# Neural-network predictions for possibly hypothetical materials (not calculations)

LaTi deposited on amorphous SiO2 by ML-DFT (r2SCAN) (remark: a learned potential made the glass; this method failed a lab check) => effective metal work function 3.1 eV
Hf(0001)–single-layer WSSe (Se side down) interface by ML-r²SCAN+rVV10 => energy per unit area to separate the interface into unrelaxed slabs 1.7 J/m^2
AgNi2Al2Te6Se4 (space group P3m1) by ML-DFT (r2SCAN) => bulk resistivity at room temperature 108 μΩ·cm
BeAg2GeS4 (space group I-4), (101) face by ML-r²SCAN+rVV10 => surface energy 0.6 J/m^2
Mg2Be4Cd9Se12SO2 (space group P1) by ML-r²SCAN+rVV10 => shear modulus of elasticity 22 GPa
MgTaNb6Ge2Ir3 (space group Cm) by ML-DFT (r2SCAN) => average linear thermal expansion coefficient at 300 K 7 ppm/K
phosphorus in molybdenum at 650 K by ML-DFT (r2SCAN) => segregation free energy at grain boundaries (ΔF_seg) -1.8 eV
amorphous tantalum scandium oxide (Sc/(Ta+Sc) = 0.18) by ML-r²SCAN+rVV10 (remark: a learned potential made the glass) => volumetric mass density 7.2 g/cm³
Lu2S3 (space group Pnma) by ML-hybrid DFT (HSE06) => optical dielectric constant 6.9
Sc4Gd6S15 (space group Cmc21) by ML-hybrid DFT (HSE06) => static dielectric constant κ 19
junction between InAlAs (81.25% In) and Al0.3125Ga0.6875As0.625Sb0.375, pseudomorphic on GaSb(001) by ML-HSE06 + spin-orbit coupling (remark: this method failed a lab check) => valence-band offset (first layer minus the second layer) -0.4 eV
Li2Be7Zn8Se11S5 (space group P3221) by ML-HSE06 with spin-orbit coupling where it matters, over all directions => electron band mass 0.3 m_0
AgGaPo2 (space group I-42d), Ag on Ga's site by ML-r²SCAN with HSE06 band edges (remark: further charges may be stable) => acceptor ionization energy (-1/0) 0.0 eV
a-SiO2/a-HfO2 (oxide layer: 50% Sn + 50% Ra, 10.9×10¹⁴ cations/cm²) by ML-DFT (r2SCAN) (remark: a learned potential made the glass; this method failed a lab check; the HfO2 is largely crystalline) => shift in threshold voltage -0.74 V
TaInSrBaO6 (space group P222) by ML-DFT (r2SCAN) => effective mass of holes 2.7 m_0
AlNiTa (space group Amm2), (100) face by ML-RPBE => RPBE adsorption energy of Cl -1.7 eV
V4Bi6CaO20 (space group P-1), substitutional nitrogen on the oxygen site, at the allowed chemical potentials that minimize its formation energy by ML-r²SCAN with HSE06 band edges (remark: further charges may be stable) => defect formation energy E^f for a mid-gap Fermi level 2.7 eV
Zn2HgSe3 (space group Cmc21) by ML-r²SCAN+rVV10 (remark: without LO-TO splitting) => highest Γ-point phonon frequency 224 cm⁻¹
cubic AgCl(110)/tetragonal CuBSe2(101) heterojunction by ML-r²SCAN+rVV10 with HSE06 band edges => valence-band offset (film minus the substrate) -1.1 eV
BiBa4AsO (space group I4mm), neutral vacancy on the bismuth sublattice, Bi-rich limit by ML-DFT (r2SCAN) => defect formation energy 3.5 eV
Ni(001) on Li3PO4(010) (lithiophosphate structure) by ML-r²SCAN+rVV10 with HSE06 band edges => electron Schottky barrier 4.1 eV
TaCu3Te2S2 (space group Cmm2) by ML-r²SCAN+rVV10 => bulk modulus 42 GPa
amorphous Y0.8La0.2O1.7 on GaN by ML-r²SCAN with hybrid band edges (remark: a learned potential made the glass; this method failed a lab check) => electron barrier height 1.6 eV
AlTiC2 (space group P3m1) by ML-DFT (r2SCAN) => predicted E_g 0.0 eV
monolayer HfS2 on Sb(01-12) by ML-r²SCAN+rVV10 => energy per unit area to separate the interface into unrelaxed slabs 0.3 J/m^2
a-Ge–Si–As–S (19 at.% Ge, 16 at.% Si, 17 at.% As and 48 at.% S) by an ML model of a learned potential => volumetric mass density 2.8 g/cm³
a-TiZrTaOx (Ti:Zr:Ta = 53:36:11) by ML-r²SCAN+rVV10 (remark: a learned potential made the glass) => volumetric mass density 5.1 g/cm³
Ga2TeSe4 (space group I4/m), (101) surface by ML-DFT (r2SCAN) => ionization potential 5.8 eV
In3Cr2V3Sb3O20 (space group P-1) by ML-r²SCAN+U => heat of formation -2.1 eV atom⁻¹
Ni4CdGa3Pb (space group P4/nmm) by ML-DFT (PBEsol) => shear modulus of elasticity 35 GPa
GaInZnO4 (space group Cmcm), substitutional tin on the indium site by ML-hybrid DFT (HSE06) (remark: further charges may be stable) => E(0/+1) - E_VBM 2.7 eV
Mo5Er5Br3O20F2 (space group P21/c), neutral vacancy on the bromine sublattice, Br-rich limit by ML-DFT (r2SCAN) => defect formation energy 2.0 eV